These calculated values have been blurred a little, so none is exact

approximate HSE06 hybrid DFT gives the v(Mo)-v(Mo) associate in molybdenite (MoS2) (space group P63/mmc) (remark: v_Mo–v_Mo(-3) may not be converged; v_Mo–v_Mo can rearrange into a lower defect; v_Mo(-3) may not be converged) a complex binding energy (energy cost of separating the pair) for EF at the CBM of 1.22 eV.
approximate HSE06 hybrid DFT gives the Be(Ga)-O(As) associate in ZB GaAs a complex binding energy (energy cost of separating the pair) for (Be(Ga)-O(As))× from Be(Ga)′ + O(As)• of 0.63 eV.
approximate HSE06 hybrid DFT predicts that C on Si's site next to a vacancy of N in beta-Si3N4 (space group P63/m) (remark: C_Si–v_N can rearrange into a lower defect) has a complex binding energy (energy cost of separating the pair) for (C(Si)-v(N))′ from C(Si)× + v(N)′ of 2.45 eV.
approximate HSE06 hybrid DFT predicts that the C(N)-Zn(Al) associate in wurtzite AlN (space group P63mc) has a complex binding energy (energy cost of separating the pair) for (C(N)-Zn(Al))′′ from C(N)′ + Zn(Al)′ of -0.38 eV.
approximate HSE06 hybrid DFT predicts that the Sr(Hf)-Ti(Hf) associate in HfO2 (space group Pca21) has a complex binding energy (energy cost of separating the pair) for EF at the CBM of -0.54 eV.
approximate HSE06 hybrid DFT predicts that the B(Si)-C(O) associate in alpha-quartz SiO2 has a complex binding energy (energy cost of separating the pair) for neutral pair from neutral constituents of 3.93 eV.
approximate HSE06 hybrid DFT predicts that the P(Si)-O(i) associate in 4H-SiC has a complex binding energy (energy cost of separating the pair) for neutral pair from neutral constituents of 0.2 eV.
approximate HSE06 hybrid DFT predicts that Li on Zn's site next to Sn on In's site in InGaZnO4 (space group P2/m) (an ordered alloy) has a complex binding energy (energy cost of separating the pair) for (Li(Zn)-Sn(In))× from Li(Zn)′ + Sn(In)• of 0.49 eV.
approximate HSE06 hybrid DFT predicts that the In(Si)-F(i) associate in c-Si has a complex binding energy (energy cost of separating the pair) for neutral pair from neutral constituents of 1.9 eV.
approximate HSE06 hybrid DFT predicts that the Ca(Ga)-S(N) associate in alpha-GaN has a complex binding energy (energy cost of separating the pair) for (Ca(Ga)-S(N))× from Ca(Ga)′ + S(N)• of 0.12 eV.